Machine-learning estimates, not calculations

Within estimated r2SCAN, the +4 state of interstitially diffusing W in Ga2O3 (β-phase) is found to have a migration barrier of 1.42 eV.
Within ML-HSE06, a complex of substitutional Nb on the Al sublattice and Zn on the Al site in α-Al2O3 (remark: shallow levels aren't counted) is found to have a E(+2/+1) − E_VBM of 0.11 eV.
The first-neighbour pair formed by a single Zr atom replacing Si and one Ca atom in place of a host Si atom in beta-Si3N4 was studied in estimated HSE06, where its neutral-state association energy equals 0.56 eV.
K on Ga's site next to Na on Ga's site in α-GaN was studied in surrogate HSE06, where its complex binding energy, K_Ga(0) + Na_Ga(0) → K_Ga–Na_Ga(0) equals 1.84 eV.
S at a C site paired with Sn replacing a C atom in beta-SiC was studied in ML-estimated HSE06 (remark: shallow levels aren't counted), where its transition level above valence band (+2/+1) equals 2.21 eV.
Within surrogate HSE06, Mg on Hf's site next to P on O's site in HfZrO4 [Pc] (an ordered alloy) is found to have an equilibrium binding energy at the conduction band's bottom of -0.29 eV.
Within surrogate HSE06, Nb on Hf's site next to Ta on Hf's site in polar orthorhombic HfO2 [Pca21] (remark: shallow levels aren't counted) is found to have a thermodynamic -1/-2 level above the valence band of 5.24 eV.
Ag substituting for Si in the first coordination shell of a single P atom replacing Si in diamond cubic Si [Fd-3m] was studied in surrogate HSE06, where its pair binding energy (Ag_Si(0) + P_Si(+1) → Ag_Si–P_Si(+1)) equals 0.68 eV.